V2Zn2Fe2P4RuO19 (space group P-1, triclinic) was studied in ML-r2SCAN+U and HSE06, where its highest polar longitudinal frequency equals 1186 cm-1.